Neural-network predictions for real and hypothetical materials:

crystal  method  remark  result
KTa0.5Nb0.5O3/KNbO3 on K0.5Ag0.5SbO3(001)  an ML model of a dielectric-dependent hybrid + spin-orbit coupling  this method failed a lab check  valence band step from KNbO$_{3}$ to KTa$_{0.5}$Nb$_{0.5}$O$_{3}$ -0.08 eV
interface of PbTi$_{0.25}$Sn$_{0.75}$O$_{3}$ with CaHfO$_{3}$ (substrate: CaZrO$_{3}$(001))  an ML model of a dielectric-dependent hybrid + spin-orbit coupling  this method failed a lab check  valence band step from CaHfO$_{3}$ to PbSn$_{0.75}$Ti$_{0.25}$O$_{3}$ 0.94 eV
β-AlIn0.25Ga0.75O3/β-Al0.5In0.25Ga1.25O3 on β-Al0.25Ga1.75O3(010)  an ML model of a dielectric-dependent hybrid + spin-orbit coupling  this method failed a lab check  valence band step from β-Al$_{0.5}$In$_{0.25}$Ga$_{1.25}$O$_{3}$ to β-AlIn$_{0.25}$Ga$_{0.75}$O$_{3}$ -0.18 eV
interface of PbSnO$_{3}$ with BaTiO$_{3}$ (substrate: PbZr$_{0.5}$Ti$_{0.5}$O$_{3}$(001))  an ML model of a dielectric-dependent hybrid + spin-orbit coupling  this method failed a lab check  valence band step from BaTiO$_{3}$ to PbSnO$_{3}$ 0.22 eV
interface of β-AlGa$_{0.5}$In$_{0.5}$O$_{3}$ with β-Ga$_{1.5}$Al$_{0.5}$O$_{3}$ (substrate: β-Al$_{1.5}$In$_{0.5}$O$_{3}$(010))  an ML model of a dielectric-dependent hybrid + spin-orbit coupling  this method failed a lab check  valence band step from β-Al$_{0.5}$Ga$_{1.5}$O$_{3}$ to β-AlIn$_{0.5}$Ga$_{0.5}$O$_{3}$ -0.12 eV
interface of SrGe$_{0.5}$Sn$_{0.5}$O$_{3}$ with Ca$_{0.5}$Ba$_{0.5}$SnO$_{3}$ (substrate: PbTiO$_{3}$(001))  an ML model of a dielectric-dependent hybrid + spin-orbit coupling  this method failed a lab check  valence band step from Ba$_{0.5}$Ca$_{0.5}$SnO$_{3}$ to SrSn$_{0.5}$Ge$_{0.5}$O$_{3}$ 0.34 eV
AgNbO3/AgTaO3 on BaTiO3(001)  an ML model of a dielectric-dependent hybrid + spin-orbit coupling  this method failed a lab check  valence band step from AgTaO$_{3}$ to AgNbO$_{3}$ 0.25 eV
interface of NaNbO$_{3}$ with Ba$_{0.5}$Ca$_{0.5}$Zr$_{0.25}$Hf$_{0.75}$O$_{3}$ (substrate: KTaO$_{3}$(001))  an ML model of a dielectric-dependent hybrid + spin-orbit coupling  this method failed a lab check  valence band step from Ba$_{0.5}$Ca$_{0.5}$Zr$_{0.25}$Hf$_{0.75}$O$_{3}$ to NaNbO$_{3}$ 0.47 eV
interface of β-Ga$_{1.25}$Al$_{0.75}$O$_{3}$ with β-In$_{0.25}$Al$_{0.75}$GaO$_{3}$ (substrate: β-Ga$_{2}$O$_{3}$(010))  an ML model of a dielectric-dependent hybrid + spin-orbit coupling  this method failed a lab check  valence band step from β-Al$_{0.75}$In$_{0.25}$GaO$_{3}$ to β-Al$_{0.75}$Ga$_{1.25}$O$_{3}$ 0.00 eV
interface of CaSn$_{0.5}$Zr$_{0.5}$O$_{3}$ with KTaO$_{3}$ (substrate: LaScO$_{3}$(001))  an ML model of a dielectric-dependent hybrid + spin-orbit coupling  this method failed a lab check  valence band step from KTaO$_{3}$ to CaZr$_{0.5}$Sn$_{0.5}$O$_{3}$ -0.58 eV
interface of KSbO$_{3}$ with SrZrO$_{3}$ (substrate: Ba$_{0.5}$Pb$_{0.5}$TiO$_{3}$(001))  an ML model of a dielectric-dependent hybrid + spin-orbit coupling  this method failed a lab check  valence band step from SrZrO$_{3}$ to KSbO$_{3}$ -0.08 eV
interface of LaGaO$_{3}$ with KNb$_{0.75}$Ta$_{0.25}$O$_{3}$ (substrate: K$_{0.5}$Ag$_{0.5}$TaO$_{3}$(001))  an ML model of a dielectric-dependent hybrid + spin-orbit coupling  this method failed a lab check  valence band step from KTa$_{0.25}$Nb$_{0.75}$O$_{3}$ to LaGaO$_{3}$ -0.07 eV
interface of β-AlGaO$_{3}$ with β-Al$_{0.5}$In$_{0.25}$Ga$_{1.25}$O$_{3}$ (substrate: β-Al$_{1.5}$Ga$_{0.5}$O$_{3}$($\bar{2}$01))  an ML model of a dielectric-dependent hybrid + spin-orbit coupling  this method failed a lab check  valence band step from β-Al$_{0.5}$In$_{0.25}$Ga$_{1.25}$O$_{3}$ to β-AlGaO$_{3}$ -0.43 eV
interface of SrTi$_{0.25}$Sn$_{0.75}$O$_{3}$ with PbZrO$_{3}$ (substrate: PbZr$_{0.75}$Sn$_{0.25}$O$_{3}$(001))  an ML model of a dielectric-dependent hybrid + spin-orbit coupling  this method failed a lab check  valence band step from PbZrO$_{3}$ to SrSn$_{0.75}$Ti$_{0.25}$O$_{3}$ -1.11 eV
interface of β-Ga$_{1.25}$Al$_{0.75}$O$_{3}$ with β-Ga$_{0.75}$Al$_{1.25}$O$_{3}$ (substrate: β-Ga$_{2}$O$_{3}$(001))  an ML model of a dielectric-dependent hybrid + spin-orbit coupling  this method failed a lab check  valence band step from β-Al$_{1.25}$Ga$_{0.75}$O$_{3}$ to β-Al$_{0.75}$Ga$_{1.25}$O$_{3}$ 0.14 eV
interface of Sr$_{0.5}$Pb$_{0.5}$Zr$_{0.75}$Hf$_{0.25}$O$_{3}$ with Ba$_{0.5}$Sr$_{0.5}$Hf$_{0.75}$Sn$_{0.25}$O$_{3}$ (substrate: LaScO$_{3}$(001))  an ML model of a dielectric-dependent hybrid + spin-orbit coupling  this method failed a lab check  valence band step from Ba$_{0.5}$Sr$_{0.5}$Hf$_{0.75}$Sn$_{0.25}$O$_{3}$ to Sr$_{0.5}$Pb$_{0.5}$Zr$_{0.75}$Hf$_{0.25}$O$_{3}$ 1.40 eV